| formula | symmetry | system | functional | remark | result |
|---|---|---|---|---|---|
| SrGd2Sc2O7 | P4_2/mnm, no. 136 | Sm at the Sr position (Sm_Sr) | ML-DD-RSH-CAM | further charges may be stable; 4f levels left out | acceptor ionization energy (0/−) 6.20 eV |
| Pnma SrCaSn(100) on P42/mnm TiO2(100) | - | - | ML-r²SCAN+rVV10 | this method failed a lab check | interfacial work of separation 1.13 J/m^2 |
| Y2PdO5 | C2/c, no. 15 | at 300 kelvin | ML-r²SCAN+U | - | lattice contribution to thermal conductivity in the isotopically pure limit 5.1 W/mK |
| Os6Mo3Al | P2_1/m, no. 11 | - | ML-r²SCAN | - | predicted bandgap 0.00 eV |